formula & symmetry & functional & remark & estimated minimum vertical gap between the valence and conduction bands [eV] \\
\hline
SrMg2Bi2 & Pnma & ML-HSE06+D3 & - & 0.71 \\
strontium copper tin oxide (Sr$_{23}$CuSn$_4$O$_{32}$) & P2/m & ML-DFT-r2SCAN & - & 1.24 \\
La2BeTiO6 & Fm-3m & ML-DFT-HSE06 & - & 4.21 \\
Br3 Cl3 Cu3 Tm1 & P3̄1m & ML-DFT-HSE06 & 4f levels left out & 3.36 \\
Cs$_4$P$_3$N & P3$_1$21 & ML-DFT-r2SCAN & - & 0.92 \\
lanthanum silver cadmium fluoride (LaAgCdF$_6$) & P$\bar{6}$ & ML-DFT-HSE06 & - & 4.65 \\
SrIn2O4 & P6322 & ML-DFT-HSE06 & - & 3.07 \\
KNdCeSbO$_6$ & P$\bar{1}$ & ML-DFT-r2SCAN & 4f levels left out & 1.00 \\
calcium manganese oxide (CaMn$_2$O$_4$) & I4$_1$/amd & ML-r2SCAN+U & - & 2.02 \\
CsKSr2Bi2 & P4mm & ML-r2SCAN+rVV10 & - & 1.20 \\
As2 Ga1 K2 Rb1 & Pmc2₁ & ML-DFT-HSE06 & - & 1.02 \\
AgUPSe$_6$ & P2$_1$/c & ML-DFT-r2SCAN & - & 0.86 \\
Zn$_2$GaPN$_4$ & Pmn2$_1$ & ML-DFT-HSE06 & - & 3.83 \\
Rb$_3$GdI$_4$Br$_2$ & C2 & ML-DFT-HSE06 & - & 4.49 \\
OsC$_6$N$_4$H$_8$Cl$_4$ & P$\bar{1}$ & ML-DFT-HSE06 & - & 2.19 \\
Ba$_6$Sb$_2$NI$_3$ & C2/m & ML-r2SCAN+rVV10 & - & 1.16 \\